| Crystal | Symmetry | Case | Method | Remark | Result |
|---|---|---|---|---|---|
| K2ZnPo2 | Ibam, no. 72 | - | ML-r2SCAN+rVV10 | - | effective mass (holes) 1.41 m_e |
| tetragonal VNi3(001)/trigonal CaMg2Bi2(0001) junction | - | - | ML-r2SCAN+rVV10 | this method failed a lab check | work of separation per unit area 2.25 J m⁻² |
| Nb3Ta/a-HfO2 interface, with 4.5 interfacial O atoms per nm² | - | - | ML-r²SCAN | a learned potential made the glass | unrelaxed work of separation 3.30 J m⁻² |
| a-Y0.8La0.2O1.5/4H-SiC | - | - | ML-r2SCAN with hybrid band edges | a learned potential made the glass; this method failed a lab check | electron injection barrier -0.10 eV |
| Cd2LuO2(AlO3) | Pbam | - | ML-r²SCAN | - | heat of formation -2.51 eV/atom |
| TiRa2ZrN4 | Fmm2, no. 42 | - | ML-r²SCAN | - | clamped-ion dielectric permittivity ε(∞) 7.20 |
| Ir(001) on SrF2(110) (fluorite structure) | - | - | ML-r2SCAN+rVV10 with HSE06 band edges | - | Ec − EF at the interface 4.50 eV |
| YOF | P21/m, no. 11 | vacancy on the O sublattice (VO) | ML-HSE | further charges may be stable | ε(0/+) − Ev 4.60 eV |
| (101)-oriented Sr3NdSc2Nb3O15 surface | P-1, no. 2 | - | ML-r²SCAN | 4f levels left out | ionisation energy 5.76 eV |
| (10-10)-oriented TiIrZn surface | P63/mmc, no. 194 | - | an ML model of the study of adsorption in HSE06 (starting from r2SCAN's structures) | - | E_ads of HCOO (HSE06) -2.84 eV |
| amorphous Nb2O5–HfO2–La2O3 (35.5 mol% Nb2O5, 58.2 mol% HfO2, 6.4 mol% La2O3) | - | - | ML-r²SCAN | a learned potential made the glass | static relative permittivity 20.8 |
| TiHfPd4Zn2 | P4/mmm | (110) surface | ML-GGA-PBEsol | - | surface formation energy 1.67 J m⁻² |